## Pb(111) on Sr-ended SrZrO3(010) (orthorhombic perovskite structure)
ML-r2SCAN+rVV10 with HSE06 band edges results
electron injection barrier: 2.18 eV

## Mo(110)–wurtzite-structured ZnO(10−10) interface
ML-r2SCAN+rVV10 with HSE06 band edges results
electron injection barrier: -0.16 eV